Approximate values from a learned model for possibly hypothetical materials

Q: What does ML-r2SCAN give for the a-SiO2/a-HfO2 interface with Al–Sc oxide interlayer (cation ratio 75:25) (remark: a learned potential made the glass; this method failed a lab check; the HfO2 is largely crystalline)?
A: The threshold shift is 0.07 V.

Q: What does ML-r2SCAN with hybrid band edges give for amorphous Y0.6Hf0.4O1.7 on 4H-SiC (remark: a learned potential made the glass; this method failed a lab check)?
A: The electron barrier is 0.4 eV.

Task: estimate the ML-r2SCAN result for Ca10Pd18Pt12Te15 (space group P4/m).
Answer: plasma frequency 2.2 eV

Q: What does ML-r2SCAN+U give for HfMnO6Sr2 (space group P2_1/c)?
A: The electron effective mass is 0.7 electron masses.

Task: estimate the ML-HSE06 result for AlInTe8PdAu (space group Pmm2).
Answer: predicted band gap 0.0 eV

Task: estimate the ML-r2SCAN+rVV10 result for Cs2SnI5F (space group I4mm).
Answer: hole mass 0.9 m_e

Task: estimate the ML-r2SCAN result for Pd5SeY (space group P4/mmm).
Answer: plasma frequency 3.0 eV

Task: estimate the ML-r2SCAN, quasi-harmonic to first order result for N4Si3 (space group P6_3/m).
Answer: mean linear thermal expansion at 300 K by r2SCAN 1 10⁻⁶/K